Estimates, from a fitted model

Columns: ML-estimated thermal expansion coefficient [10⁻⁶/K]; ML-estimated melting point [K]
Fe4As4C3O18, 11.1 997
Sr2Fe0.47Ni0.5V0.094Te0.846O6, 10.6 1727
GeZn2S4, 8.4 1314
BPd, 10.6 1525
Ba2CuW0.95Mo0.05O6, 11.2 1949
FeTeI2O9, 12.6 935
Y0.778Lu0.2124Sm0.0066Yb0.003VO4, 4.6 2037
As2F6, 36.2 299
Ba3CdNb2O9, 9.6 1984
Fe3BaF11, 13.9 978
PtBa2N2, 15.7 1428
RhCdCsF6, 19.4 1041
CaNb2V2O11 [R-3m], 5.3 1572
YGaS3, 10.2 1383
O21P6Sc4, 3.9 1712
Pt2N2O, 5.6 1250
LiSeO4, 27.2 564
Nb0.1Mo0.9, 5.7 2686
Ag3BS3, 17.3 868
GaCl, 26.6 439
Sr0.06Mg0.94Ag0.95Sb [I-4c2], 21.1 1086
MgLi2Si2O6, 9.6 1508
NiY2 [I4/mcm], 14.5 1102
LaCuP0.5Sb1.5, 14.9 1486
SeC4N4, 26.7 385
MgNbTiC, 8.2 1992
Ca2HoTaO6, 9.0 2641
Pt2RbS6, 18.8 1103
Cr1.7Al0.3TeO6, 5.2 1758
Sc2Hf2O7, 8.3 2538
Ir0.25Co0.75O2 [P42/mnm], 7.2 1411
Ca3Be6Sb3AsN10, 8.9 1556